Surrogate-model predictions

[ML-estimated r2SCAN+rVV10] cobalt monogermanide (110) (C2/m) grown on lanthanum dihydride (111) (Fm-3m): work of separation = 2.18 J/m²
[ML-estimated r2SCAN+rVV10] SrTiN2(001) (P4/nmm) grown on potassium tantalate (110) (Pm-3m): work of separation = 0.93 J/m²
[ML-estimated r2SCAN+rVV10] P42/mnm CrO2(101) on Fm-3m TaC(100): work of separation = 2.2 J/m²
[ML-estimated r2SCAN+rVV10] CuMnAs(001) (P4/nmm) grown on chromium antimonide (10-10) (P63/mmc): work of separation = 2.1 J/m²
[ML-estimated r2SCAN+rVV10] palladium(001) bonded to V-ended trivanadium silicide (111) (remark: this method has passed no lab check, and failed one on pairs that react): work of separation = 4.68 J/m²
[ML-estimated r2SCAN+rVV10] tungsten diphosphide (021) (Cmc21) grown on ThGe(100) (Fm-3m): work of separation = 1.81 J/m²
[ML-estimated r2SCAN+rVV10] trititanium aluminide (10-10) (P63/mmc) grown on Sr2Ru3O10(10-1) (C2/m): work of separation = 6.73 J/m²
[ML-estimated r2SCAN+rVV10] argon(100) (Fm-3m) grown on germanium selenide (001) (Pnma): work of separation = 0.15 J/m²